Estimates for ideal, clean interfaces

1. cubic TmTl (110)/rhombohedral KPrO₂ (10-14): ML-predicted r2SCAN+rVV10 (remark: this method failed a lab check: work of separation) ideal work of separation 0.92 J m⁻²
2. cubic LuIr₂ (111)/cubic TiC (100): ML-predicted r2SCAN+rVV10 ideal work of separation 3.02 J m⁻²
3. P63/mmc Cd(10-11) on P4/mmm CuAu(101): ML-predicted r2SCAN+rVV10 ideal work of separation 2.13 J m⁻²
4. orthorhombic PtGe₂ (101)/cubic Co (111): ML-predicted r2SCAN+rVV10 ideal work of separation 2.93 J m⁻²
5. cubic YB₁₂ (111)/cubic KF (100): ML-predicted r2SCAN+rVV10 (remark: this method failed a lab check: work of separation) ideal work of separation 0.29 J m⁻²
6. orthorhombic Pb₃O₄ (110)/orthorhombic SrGd₂O₄ (100): ML-predicted r2SCAN+rVV10 ideal work of separation 1.06 J m⁻²
7. hexagonal MoC (10-10)/orthorhombic RuAs₂ (101): ML-predicted r2SCAN+rVV10 (remark: this method failed a lab check: work of separation) ideal work of separation 3.36 J m⁻²
8. cubic Ag (110)/tetragonal CoF₂ (101): ML-predicted r2SCAN+rVV10 (remark: this method failed a lab check: work of separation) ideal work of separation 0.75 J m⁻²